Neural-network predictions for known or invented materials

Calculations on amorphous Al49Si30B15Sr6 oxide with ML-r2SCAN+rVV10 (remark: a learned potential made the glass) yield a formation energy of -3.03 eV per atom.
With ML-r2SCAN, we obtain for amorphous La54Ni31Al15 (remark: a learned potential made the glass) a formation energy of -0.23 eV per atom.
Calculations on glassy Ni₀.₅₂La₀.₂₁Nb₀.₁₄W₀.₁₃ with ML-r2SCAN (remark: a learned potential made the glass) yield a formation energy of -0.02 eV per atom.
With ML-r2SCAN+rVV10, we obtain for Zr₀.₆Ba₀.₂₈Nb₀.₁₂O₁.₇₈ glass (remark: a learned potential made the glass) a formation energy of -3.49 eV per atom.
With ML-r2SCAN+rVV10, we obtain for amorphous Hf57Ta22La12Sc9 oxide (remark: a learned potential made the glass) a formation energy of -3.60 eV per atom.
Calculations on Nb₀.₆₂Mg₀.₃Ta₀.₀₈O₂.₀₅ glass with ML-r2SCAN+rVV10 (remark: a learned potential made the glass) yield a formation energy of -2.91 eV per atom.
Calculations on amorphous Al59La24Nb17 oxide with ML-r2SCAN+rVV10 (remark: a learned potential made the glass) yield a formation energy of -3.31 eV per atom.
With ML-r2SCAN+rVV10, we obtain for amorphous Zr45La35Ni20 oxynitride with 27% N (remark: a learned potential made the glass) a formation energy of -2.86 eV per atom.